Wherever a method is named below, the value is a machine-learned estimate of what it would give, not a calculation or measurement. Some random noise has been added.

The ML-predicted DFT (r2SCAN) data give the segregation energy for the IrGe/Si(111) heterointerface hosting an extra Pd atom between lattice sites (remark: an idealized interface) as -1.5 eV.
The ML-predicted r²SCAN+rVV10 result for the relaxed work of separation (cost per unit area of detaching the film, with the impurity on the more favourable face) of Sn(100) on rock salt-type KCl(001) with a sheet density of 1.2e15 S atoms per cm² trapped beneath the film (remark: this method failed a lab check: a work of adhesion's change between two substrates) is 0.3 J m⁻².
Within ML-predicted hybrid DFT (HSE06), the binding energy E_b (neutral defects, > 0 is attractive) for the La(Ge)–Ru(Ge) complex in zincblende Si₀.₅Ge₀.₅ (F4̄3m, chemically ordered alloy) comes to 1.3 eV.
Going by ML-predicted hybrid DFT (HSE06), the binding energy (positive if they attract) (between neutral defects) for a rhenium-on-aluminum substitution adjacent to a selenium-on-oxygen substitution (ReAl–SeO) in rhombohedral LAO (R-3c, No. 167) should be 0.3 eV.
This section concerns one Cu atom in an interstitial position at the junction of La (fcc) and Si(110) (remark: an idealized interface), whose bulk-to-interface transfer energy (dopant energy at the best interface site minus that in the semiconductor) in ML-predicted DFT (r2SCAN) is -2.26 eV.
For reference, the ML-predicted DFT (r2SCAN) dopant segregation energy (positive if the dopant prefers the semiconductor interior to every interface site) for an interface between ScB2 and Ge(100) containing one Mg atom in place of a host Ge atom (remark: an idealized interface) is -2.2 eV.
[ML-predicted hybrid DFT (HSE06)] The pair binding energy for the Mo adatom captured by the Mo monovacancy in monolayer MoTe2 (remark: all defects neutral) is 4.4 eV.
Using ML-predicted hybrid DFT (HSE06), we find that the binding energy (isolated defects minus complex) for neutral pair from neutral constituents for Ru on Mo's site next to Sn on Mo's site in 2H-MoS2 (P63/mmc) is 0.3 eV.
In ML-predicted DFT (r2SCAN), the relaxed work of adhesion associated with the interface between In(101) and V-terminated aluminium diboride-type VB2(0001) containing 1.0e15 C atoms per square centimetre (remark: not checked against measurements) is 1.65 J m⁻².
If ML-predicted hybrid DFT (HSE06) is used for Se on C's site next to interstitial Mo in 4H-SiC (P63mc), the resulting binding energy (positive if they attract) (between neutral defects) is 0.7 eV.
